Neural-network predictions for materials that may not exist (not simulated directly):

an ML model of the study of a defect (r2SCAN, against HSE06's band edges) run on InS (space group Pnnm, No. 58), manganese substitutional on indium (Mn_In) (remark: further charges may be stable) finished: E_f(defect) at E_F = (E_V + E_C)/2 for the most favorable chemical potentials = 1.19 eV
ML-r2SCAN with HSE06 band edges run on IrSbS (space group Pbca), Ir vacancy, in the growth that favours it most (remark: further charges may be stable) finished: formation energy ΔE_f with the Fermi level at the center of the bandgap = 2.35 eV
ML-r2SCAN with HSE06 band edges run on Ra2HfTiO6 (space group P4mm), Hf on Ra's site, in the growth that favours it most (remark: further charges may be stable) finished: formation energy ΔE_f with the Fermi level at the center of the bandgap = -0.57 eV
ML-r2SCAN with HSE06 band edges run on AuSbTe (space group C2/c, No. 15), chlorine substitutional on tellurium (Cl_Te), Δμ at the growth limit of lowest defect ΔH_f (remark: further charges may be stable) finished: formation energy ΔE_f with the Fermi level at the center of the bandgap = 0.85 eV
ML-r2SCAN with HSE06 band edges run on BaSn2O3 (space group C2/c, No. 15), arsenic substitutional on oxygen (As_O), Δμ at the growth limit of lowest defect ΔH_f (remark: further charges may be stable) finished: formation energy ΔE_f with the Fermi level at the center of the bandgap = 1.82 eV
ML-r2SCAN with HSE06 band edges run on ZnSnO3 (space group R3c), Nb on Sn's site, in the growth that favours it most (remark: further charges may be stable) finished: formation energy ΔE_f with the Fermi level at the center of the bandgap = -0.82 eV
ML-r2SCAN+rVV10 with HSE06 band edges run on GeTe (space group R3m, No. 160), hydrogen in an interstitial position (H_i), Δμ at the growth limit of lowest defect ΔH_f (remark: further charges may be stable) finished: formation energy ΔE_f with the Fermi level at the center of the bandgap = 1.77 eV
ML-r2SCAN with HSE06 band edges run on K3NaPb2O6 (space group C2/m, No. 12), interstitial lead (Pb_i), Δμ at the growth limit of lowest defect ΔH_f (remark: further charges may be stable) finished: formation energy ΔE_f with the Fermi level at the center of the bandgap = 1.99 eV
ML-r2SCAN with HSE06 band edges run on CaSn2O5 (space group P-1, No. 2), iron substitutional on tin (Fe_Sn), Δμ at the growth limit of lowest defect ΔH_f (remark: further charges may be stable) finished: formation energy ΔE_f with the Fermi level at the center of the bandgap = 1.08 eV
an ML model of the study of a defect (r2SCAN, against HSE06's band edges) run on CuZn2AlSe4 (space group I-42m), interstitial B (remark: further charges may be stable) finished: E_f(defect) at E_F = (E_V + E_C)/2 for the most favorable chemical potentials = 4.23 eV
ML-r2SCAN with HSE06 band edges run on CaWS4 (space group I41/a), Ca on W's site, in the growth that favours it most (remark: further charges may be stable) finished: formation energy ΔE_f with the Fermi level at the center of the bandgap = 3.28 eV
an ML model of the study of a defect (r2SCAN, against HSE06's band edges) run on Sr2Cu6Sn11 (space group Pnnm), interstitial Mg (remark: further charges may be stable) finished: E_f(defect) at E_F = (E_V + E_C)/2 for the most favorable chemical potentials = 1.90 eV
ML-r2SCAN with HSE06 band edges run on Ca2(Se2O5)(SeO3) (space group P-1, No. 2), nickel substitutional on calcium (Ni_Ca), Δμ at the growth limit of lowest defect ΔH_f (remark: further charges may be stable) finished: formation energy ΔE_f with the Fermi level at the center of the bandgap = 0.69 eV
ML-r2SCAN with HSE06 band edges run on Ca2Hf3O8 (space group P6_3mc, No. 186), palladium substitutional on oxygen (Pd_O), Δμ at the growth limit of lowest defect ΔH_f (remark: further charges may be stable) finished: formation energy ΔE_f with the Fermi level at the center of the bandgap = 2.69 eV
ML-r2SCAN with HSE06 band edges run on Cu2Al2TeSe3 (space group C2), Sb on Se's site, in the growth that favours it most (remark: further charges may be stable) finished: formation energy ΔE_f with the Fermi level at the center of the bandgap = 1.09 eV
ML-r2SCAN with HSE06 band edges run on Ca4P6O19 (space group P-1), Ag on Ca's site, in the growth that favours it most (remark: further charges may be stable) finished: formation energy ΔE_f with the Fermi level at the center of the bandgap = -0.20 eV
ML-r2SCAN+rVV10 with HSE06 band edges run on Ag2In2TeS3 (space group C2), Ag on In's site, in the growth that favours it most (remark: further charges may be stable) finished: formation energy ΔE_f with the Fermi level at the center of the bandgap = 1.40 eV
ML-r2SCAN with HSE06 band edges run on BaLi2SiS4 (space group P3121), Li vacancy, in the growth that favours it most (remark: further charges may be stable) finished: formation energy ΔE_f with the Fermi level at the center of the bandgap = -0.06 eV
ML-r2SCAN with HSE06 band edges run on Sr4MgSi2N6 (space group Fddd, No. 70), nitrogen monovacancy (V_N), Δμ at the growth limit of lowest defect ΔH_f (remark: further charges may be stable) finished: formation energy ΔE_f with the Fermi level at the center of the bandgap = 0.67 eV
an ML model of the study of a defect (r2SCAN, against HSE06's band edges) run on In4GeS4 (space group Pa-3, No. 205), lithium substitutional on germanium (Li_Ge) (remark: further charges may be stable) finished: E_f(defect) at E_F = (E_V + E_C)/2 for the most favorable chemical potentials = 2.16 eV
an ML model of the study of a defect (r2SCAN, against HSE06's band edges) run on LaAsTe (space group Pnma, No. 62), hydrogen in an interstitial position (H_i) (remark: further charges may be stable) finished: E_f(defect) at E_F = (E_V + E_C)/2 for the most favorable chemical potentials = 1.35 eV
ML-r2SCAN with HSE06 band edges run on Cu2CaO3 (space group Imm2, No. 44), copper-on-calcium antisite (Cu_Ca), Δμ at the growth limit of lowest defect ΔH_f (remark: further charges may be stable) finished: formation energy ΔE_f with the Fermi level at the center of the bandgap = 0.92 eV
ML-r2SCAN with HSE06 band edges run on Ba2Si5N8 (space group Pmn2_1, No. 31), sulfur substitutional on nitrogen (S_N), Δμ at the growth limit of lowest defect ΔH_f (remark: further charges may be stable) finished: formation energy ΔE_f with the Fermi level at the center of the bandgap = 3.24 eV
ML-r2SCAN with HSE06 band edges run on Ba3P6O6N8 (space group P-3), interstitial H, in the growth that favours it most (remark: further charges may be stable) finished: formation energy ΔE_f with the Fermi level at the center of the bandgap = 1.74 eV